In2Ti2O7 (C2/m), Al on Ti's site, in the growth that favours it most / ML-r2SCAN with HSE06 band edges (remark: further charges may be stable) / defect formation energy at mid-gap: 0.54 eV
Ni4Cr9SrP8 (R-3m, rhombohedral) / ML-DFT (PBEsol) / predicted VBM–CBM gap: 0.00 eV
amorphous As10Ga10Te80 / an ML model of a learned potential / mass per unit volume: 5.57 g/cm^3
In0.625Al0.25Ga0.125As/AlAs0.875Sb0.125 interface on GaAs(001) / ML-HSE06 + SOC (remark: this method failed a lab check) / conduction band step from the first layer to the second layer: 0.29 eV
In0.5Al0.5Sb/MgSe0.625Te0.375 interface on GaAs(001) / ML-HSE06 + SOC (remark: this method failed a lab check) / conduction band step from the first layer to the second layer: 0.18 eV
V2ZnF12 (Immm, orthorhombic) / ML-r2SCAN and r2SCAN+rVV10 / static relative permittivity: 6.39
BaMgB2O5 (P21/c), Li on Mg's site, in the growth that favours it most / ML-r2SCAN with HSE06 band edges (remark: further charges may be stable) / defect formation energy at mid-gap: 0.05 eV
In0.375Al0.625As0.875P0.125/CdS0.6875Se0.3125 interface on In0.75Al0.25As(001) / ML-HSE06 + SOC (remark: this method failed a lab check) / valence band step from the second layer to the first layer: 0.92 eV
Cu2MgSiSe4 (I-42m) / ML-r2SCAN meta-GGA / bulk elastic modulus: 66 GPa
Zn4RhCa (F-43m, cubic) / ML-r2SCAN meta-GGA / ΔHf: -0.35 eV per atom
Bi4O4Se3 (Amm2), Rh on Bi's site / an ML model of the study of a defect (r2SCAN, against HSE06's band edges) (remark: further charges may be stable) / mid-gap defect formation energy in the most favourable chemical-potential limit: 1.76 eV
Na6Si5Sb6P2 (Ibam) / ML-r2SCAN meta-GGA / electron effective mass m*: 0.57 m_e
amorphous tungsten silicon oxynitride (Si/(W+Si) = 0.42, N/(N+O) = 0.52) / ML-r2SCAN with HSE06's shift (remark: a learned potential made the glass; this method failed a lab check) / predicted Tauc gap energy ET: 3.14 eV
Au3In/GaN(0001) metal-semiconductor junction / ML-r2SCAN with HSE06 band edges (remark: this method failed a lab check) / n-type SBH: 0.91 eV
Ru2CrBa2P2O2 (I-4m2, tetragonal) / ML-r2SCAN meta-GGA / predicted VBM–CBM gap: 0.00 eV
CuAl/AlGaN2(0001) metal-semiconductor junction / ML-r2SCAN with HSE06 band edges (remark: this method failed a lab check) / n-type SBH: 1.27 eV